ML-HSE06 predicts that B$_2$NdO$_5$ [Pbam, #55] has a clamped-ion dielectric permittivity ε(∞) of 3.43. ML-r2SCAN+rVV10 gives Cmcm CaAg(001)/I4/mmm NbPd$_3$(001) (remark: this method failed a lab check) an ideal work of separation of 2.71 J m⁻². ML-r²SCAN gives Ga$_2$Ir$_2$LaY [I4/mmm, #139] a B$_0$ of 106 GPa. ML-r2SCAN+rVV10 predicts that non-crystalline AlTeSe (atomic ratio Al:Te:Se = 31:9:60) (remark: a learned potential made the glass) has a ΔE$_f$ of -0.63 eV/atom. ML-r2SCAN+rVV10 gives melt-quenched amorphous 49GeO₂–26HfO₂–25SiO₂ (mol%) (remark: a learned potential made the glass) a gravimetric density of 4.65 g cm⁻³. ML-PBEsol predicts that GeOTaTi$_5$Zn (012) [Pmn2$_1$, #31] has a specific surface energy of 2.22 J m⁻². ML-HSE06 gives Al$_4$C$_{36}$Ge$_{33}$ [P3m1, #156] a predicted E$_g$ of 2.34 eV. an ML model of the study of a defect (r2SCAN, against HSE06's band edges) predicts that interstitial H in Mg3WO6 [Ia-3] (remark: further charges may be stable) has an E$_f$(defect) at E$_F$ = (E$_V$ + E$_C$)/2 for the most favorable chemical potentials of 0.00 eV. ML-HSE06 gives K$_2$S$_4$SbSeV [Pnma, #62] a predicted E$_g$ of 2.32 eV. ML-r2SCAN+rVV10 with HSE06 band edges gives GeS monolayer supported on graphite (remark: this method failed a lab check) an n-type Schottky barrier height of 1.55 eV. ML-r²SCAN predicts that Pd3Cu7 [P4/mmm] has a plasma frequency ω$_p$ of 6.26 eV. ML-r²SCAN predicts that Ba$_2$O$_{12}$Re$_2$W [C2/c, #15] has a B$_0$ of 33.5 GPa. ML-r²SCAN gives Zn6PdO8 [Immm] a B$_0$ of 172 GPa. ML-r2SCAN+rVV10 gives amorphous Mo71Si18Ba11 oxide (remark: a learned potential made the glass) a Young's modulus (Y) of 40.2 GPa. ML-r²SCAN gives Mg$_2$P$_2$Se$_6$ (100) [P2$_1$/c, #14] (from the bulk band edges) a VBM depth below vacuum of 6.19 eV. ML-r2SCAN+rVV10 gives Ge$_2$MgSb$_2$ [R$\bar{3}$m, #166] a ΔE$_f$ of -0.04 eV/atom. ML-r2SCAN+rVV10 gives Ag$_2$PoSb$_2$Se [P$\bar{4}$2$_1$c, #114] a modulus of elasticity in shear of 9.8 GPa. ML-RPBE predicts that GaMg (011) [Pnma, #62] has a workfunction of 3.59 eV. ML-r2SCAN with HSE06 band edges gives a VIr contact to ZnO(0001) (remark: this method failed a lab check) an n-type Schottky barrier height of -0.42 eV. ML-r2SCAN+rVV10 predicts that GeMo4Se8 [F-43m] has a predicted E$_g$ of 0.21 eV. ML-rev-vdW-DF2 gives Br$_8$Ca$_2$Nd$_6$SSe$_3$ [P3, #143] (remark: 4f levels left out) a predicted E$_g$ of 0.00 eV. ML-r²SCAN gives K$_2$O$_6$Y$_2$Zr [C2/m, #12] a B$_0$ of 77 GPa. ML-r²SCAN predicts that the neutral Si vacancy in NSi$_2$ [Pbcn, #60] (Si-rich regime) has a formation enthalpy of 2.02 eV. ML-r²SCAN predicts that Rh3IrTe8 [R-3] has a modulus of elasticity in shear of 53 GPa. ML-r²SCAN gives Bi$_2$SnTi$_6$ [P3m1, #156] a B$_0$ of 100 GPa. ML-r2SCAN+rVV10 gives amorphous Si21S8Se46Te25 (remark: a learned potential made the glass) a Young's modulus (Y) of 13.4 GPa. ML-r²SCAN predicts that GeMoPd$_6$Sn$_3$ [P$\bar{6}$m2, #187] has a predicted E$_g$ of 0.00 eV. ML-r²SCAN predicts that Ba$_5$GaRh$_2$ [I4/mcm, #140] has a plasma frequency ω$_p$ of 1.88 eV. ML-r²SCAN predicts that OsSe$_8$SnZn$_4$ [Fd$\bar{3}$m, #227] has a B$_0$ of 73 GPa. ML-r2SCAN+rVV10 with HSE06 band edges predicts that I$\bar{4}$2d AgAlSe$_2$(101) contacted by Fd$\bar{3}$m NdMg$_2$(100) (remark: this method failed a lab check; 4f levels left out) has an n-type Schottky barrier height of 0.36 eV. ML-r2SCAN+rVV10 gives Cs2NaMgCd2P3 [Pbca] an electron effective mass m* of 0.245 m₀. ML-r2SCAN with hybrid band edges predicts that an a-Ti$_{0.9}$Si$_{0.1}$O$_2$/GaN gate stack (remark: a learned potential made the glass; this method failed a lab check) has an electron injection barrier of 0.78 eV.